{"formula": "tantalum niobium telluride TaNb2Te9", "sg": "R-3m", "case": "(0001) surface", "xc": "ML-DFT-r2SCAN", "adsorption energy E_ads of O at the r2SCAN level [eV]": 1.50}
{"formula": "copper arsenide Cu2As", "sg": "P4/nmm", "case": "(001) surface", "xc": "ML-RPBE", "ΔE_N (RPBE) [eV]": 1.63}
{"formula": "calcium palladium selenide CaPd5Se", "sg": "P4/mmm", "case": "(001) surface", "xc": "ML-DFT-r2SCAN", "adsorption energy E_ads of H at the r2SCAN level [eV]": -0.88}
{"formula": "intermetallic CaRh3Zn2", "sg": "P6/mmm", "case": "(11-21) surface", "xc": "ML-RPBE", "ΔE_ads(CO) at the RPBE level [eV]": -2.10}
{"formula": "intermetallic La4Co3Zn16", "sg": "P4/mmm", "case": "(001) surface", "xc": "an ML model of the study of adsorption in HSE06 (starting from r2SCAN's structures)", "Ead of F using HSE06 [eV]": -2.19}
{"formula": "As2PRu3Ti3", "sg": "P-6", "case": "(21-31) surface", "xc": "ML-RPBE", "ΔE_N (RPBE) [eV]": -1.25}
{"formula": "intermetallic Sr5MgAg2", "sg": "I4/mcm", "case": "(112) surface", "xc": "ML-RPBE", "ΔE_N (RPBE) [eV]": -0.89}
{"formula": "TbRh2Al", "sg": "P63/mmc", "case": "(0001) surface", "xc": "ML-DFT-r2SCAN", "r2SCAN Ead(CO) [eV]": -2.37}